{"compound": "orthorhombic HfCsF5", "space_group": "Immm", "method": "ML-r2SCAN", "electron effective mass [electron masses]": 1.3}
{"compound": "Mn3VMo2F18", "space_group": "P4/m", "method": "ML-r²SCAN+U", "electron effective mass [electron masses]": 15}
{"compound": "monoclinic CaNa2Rb2Br6", "space_group": "C2/m", "method": "ML-r²SCAN+rVV10", "electron effective mass [electron masses]": 0.4}
{"compound": "monoclinic Hg2MgSe3", "space_group": "Cc", "method": "ML-r²SCAN+rVV10", "electron effective mass [electron masses]": 0.08}
{"compound": "BiO(HCO3)", "space_group": "C2/m", "method": "ML-r²SCAN+rVV10", "electron effective mass [electron masses]": 1.3}
{"compound": "monoclinic C12H9SbAs2O8", "space_group": "Cc", "method": "ML-r²SCAN+rVV10", "electron effective mass [electron masses]": 5}
{"compound": "triclinic MoNiCuO4F2", "space_group": "P-1", "method": "ML-r2SCAN", "electron effective mass [electron masses]": 9}
{"compound": "triclinic Al7GaIn24N32", "space_group": "P1", "method": "ML-r²SCAN, without spin-orbit coupling, over all directions", "electron effective mass [electron masses]": 0.14}
{"compound": "cubic Ga2SeS", "space_group": "Pa-3", "method": "ML-r2SCAN", "electron effective mass [electron masses]": 0.4}
{"compound": "orthorhombic MnMg2H4", "space_group": "Pmmn", "method": "ML-r2SCAN", "electron effective mass [electron masses]": 1.1}
{"compound": "tetragonal Bi3BaO4SeI", "space_group": "P4/nmm", "method": "ML-r2SCAN", "electron effective mass [electron masses]": 0.22}
{"compound": "triclinic Ni3Ba2NaS5", "space_group": "P-1", "method": "ML-r2SCAN", "electron effective mass [electron masses]": 4}